ML-DFT-HSE06 gives C on O's site in TiSn7O16 in I-4m2 (remark: further charges may be stable) a (0/1−) level relative to the valence band maximum of 2.9 eV.

ML-DFT-HSE06 predicts that a (101̄2)-oriented surface of Hg1 Mg2 Te3 in P3m1 (from the bulk band edges) has an E_vac − E_VBM of 5.8 eV.